Surrogate-model predictions.

Calculations on In0.25Al0.25Ga0.5As0.25Sb0.75/In0.5Al0.125Ga0.375As on GaSb(001) with ML-HSE06 + spin-orbit coupling (remark: this method failed a lab check) yield a barrier height for holes going from In0.25Al0.25Ga0.5As0.25Sb0.75 to In0.5Al0.125Ga0.375As of 0.28 eV.